According to ML-HSE06 + SOC, the InAlP (In fraction 0.875)/Ge interface on In0.5625Al0.4375P(001) (remark: this method failed a lab check) has a hole barrier from the first layer into the second of -0.96 eV. According to ML-HSE06 + SOC, the SiGe (Ge fraction 0.3125)/Si0.5625Ge0.3125Sn0.125 interface on Si0.75Ge0.25(001) (remark: this method failed a lab check) has a hole barrier from the first layer into the second of -0.43 eV. At the ML-HSE06 + SOC level, In0.6875Ga0.3125As/In0.5Ga0.5As0.8125P0.0625Sb0.125 on InP(001) (remark: this method failed a lab check) shows a hole barrier from the first layer into the second of -0.09 eV. At the ML-HSE06 + SOC level, In0.5Ga0.5As0.8125P0.1875/In0.0625Ga0.9375Sb on InP(001) (remark: this method failed a lab check) shows a hole barrier from the first layer into the second of -0.90 eV. According to ML-HSE06 + SOC, the InAlAs (In fraction 0.5)/InAsP (P fraction 0.625) interface on GaSb(110) (remark: this method failed a lab check) has a hole barrier from the first layer into the second of 0.04 eV. At the ML-HSE06 + SOC level, the InGaSb (In fraction 0.1875)/CdS interface on InP(110) (remark: this method failed a lab check) shows a hole barrier from the first layer into the second of 2.30 eV. According to ML-HSE06 + SOC, the InAs/In0.3125Al0.6875As0.875P0.125 interface on InP(001) (remark: this method failed a lab check) has a hole barrier from the first layer into the second of 0.45 eV. According to ML-HSE06 + SOC, Ge/GaP0.5625Sb0.4375 on GaAs(001) (remark: this method failed a lab check) has a hole barrier from the first layer into the second of 0.26 eV. At the ML-HSE06 + SOC level, the Ge/AlGaAs (Al fraction 0.5625) interface on GaAs(110) (remark: this method failed a lab check) shows a hole barrier from the first layer into the second of 0.97 eV. At the ML-HSE06 + SOC level, the InGaAs (In fraction 0.75)/In0.375Al0.5625Ga0.0625As interface on In0.4375Al0.5625As(001) (remark: this method failed a lab check) shows a hole barrier from the first layer into the second of 0.38 eV. At the ML-HSE06 + SOC level, the In0.5Al0.5As0.375P0.625/GaAsP (P fraction 0.6875) interface on GaAs(001) (remark: this method failed a lab check) shows a hole barrier from the first layer into the second of -0.29 eV. At the ML-HSE06 + SOC level, the GaP/AlAsP (P fraction 0.1875) interface on InP(001) (remark: this method failed a lab check) shows a hole barrier from the first layer into the second of 0.39 eV.